Output of a DFT surrogate for possibly hypothetical materials (not first-principles results):

When the (0001) surface plane of Si9Zn [R-3m] is calculated with ML-r2SCAN, the adsorption energy of H by r2SCAN is -0.50 eV.
When the (100) surface plane of Cu4HgIn [F-43m] is calculated with ML-RPBE, the adsorption energy of O by RPBE is 1.27 eV.
We ran ML-r2SCAN on the (010) surface plane of La2Zn3 [Cmcm] and found that its adsorption energy of H by r2SCAN is -0.59 eV.
When the (0001) surface plane of InNi4Ti3 [R-3m] is calculated with ML-r2SCAN, the adsorption energy of Cl by r2SCAN is -1.58 eV.
When the (114) surface plane of Ge5P2Zn [P-4m2] is calculated with ML-r2SCAN, the adsorption energy of O by r2SCAN is -0.09 eV.
We ran ML-RPBE on the (131) surface plane of Al3Mg2Pt [Cmmm] and found that its adsorption energy of N by RPBE is -1.10 eV.
We ran ML-RPBE on the (111) surface plane of NV3Zn3 [Fd-3m] and found that its adsorption energy of H by RPBE is -1.07 eV.
We ran ML-RPBE on the (10-10) surface of ScMg5 [P6/mmm] and found that its adsorption energy of H by RPBE is -0.52 eV.
When the (110) surface plane of Pt3Sn [I-4] is calculated with ML-r2SCAN, the adsorption energy of CH3 by r2SCAN is 0.52 eV.
We ran ML-r2SCAN on the (001) surface of Ca6La9Fe5Sn5 [C2/m] and found that its adsorption energy of H by r2SCAN is -0.86 eV.
When the (301) surface of SrFe2P4 [I4/mmm] is calculated with ML-r2SCAN, the adsorption energy of NH3 by r2SCAN is -0.98 eV.
When the (0001) surface plane of BeCu3Ge3Ni2 [P63/mmc] is calculated with ML-RPBE, the adsorption energy of N by RPBE is 0.85 eV.